Provenance: each value below was estimated by a machine-learned model emulating the named method, and none was calculated or measured. Some random noise has been added.

Going by estimated HSE06, the pairwise binding energy for Sb at a site normally held by Si and Au occupying one Si site side by side in SiGe (remark: all defects neutral) should be about 1.2 eV.
This section concerns a pair of adjacent defects in SiGe, ordered as zinc blende (the real alloy is random) comprising Sb at a site normally held by Si and the C-on-Si substitution (remark: all defects neutral), whose pair binding energy in estimated HSE06 is 0.36 eV.
If you need the binding energy (drop in energy from two distant neutral defects to one neutral pair) for the nearest-neighbour pair of Be on the Ge sublattice and the Cu interstitial in SiGe, estimated HSE06 gives 1.6 eV.
Based on estimated HSE06, the neutral complex binding energy for substitutional C on the Ge site next to an interstitial Mn atom in SiGe (F-43m) is estimated at about 1.0 eV.
We consider the 1NN complex of substitutional F on the Ge site with the Ag_Ge substitutional defect in SiGe, for which the estimated HSE06 neutral-state binding energy is about 2.31 eV.
System: an interstitial Ni atom held at a single In3V defect in Ge (Fd-3m) (remark: all defects neutral); functional: estimated HSE06; incremental interstitial binding energy: 1.55 eV.
Our estimated HSE06 estimate of the pair stabilization energy (energy saved by combining two neutral defects into a neutral complex) for SiGe, ordered as zinc blende (the real alloy is random) with one N atom in place of a host Si atom sitting right next to an interstitial O atom is about 1.40 eV.
The table lists the estimated HSE06 interstitial-to-cluster binding energy for the complex formed when the Li interstitial joins a vacancy with one Te on neighbouring lattice sites in Si (remark: all defects neutral) as about 1.36 eV.
The estimated HSE06 value of the capture energy (drop in energy on adding one neutral interstitial to the neutral cluster) for one vanadium atom in an interstitial position held at a monovacancy with two In substituted in its first shell in Si (Fd-3m) is 2.0 eV.
Within estimated HSE06, the complex binding energy (sum of the two neutral formation energies minus that of the neutral pair) for Si containing substitutional vanadium on the Si site and one Sc atom in an interstitial position as nearest neighbours comes to 1.9 eV.
Checked the estimated HSE06 pairwise binding energy for the Hf_i defect immediately neighbouring one Se atom in place of a host Si atom in silicon (remark: all defects neutral) and got about 1.1 eV.
Note on the complex formed when the Ru_i defect joins the dopant-decorated vacancy NV in Ge (Fd-3m): interstitial binding energy (relative to the existing neutral cluster and a distant neutral interstitial, positive if bound) with estimated HSE06 is about 3.4 eV.
Within estimated HSE06, the total complex binding energy (summed formation energies of the neutral constituents minus that of the neutral cluster) for the Ge2In2V cluster in Si comes to 4.66 eV.
The estimated HSE06 functional places the neutral complex binding energy for Ru substituting for Si with a single Re atom replacing Si as its nearest neighbour in SiGe at 0.1 eV.
Here the stepwise interstitial binding energy for Ge (Fd-3m) containing the S_i defect attached to the vacancy-dopant cluster Te4V (remark: all defects neutral) is given by estimated HSE06 as 0.84 eV.
The estimated HSE06 number for the overall binding energy of a vacant site bordered by one Ge and two Zn in substitutional positions in Si (remark: all defects neutral) is 4.1 eV.
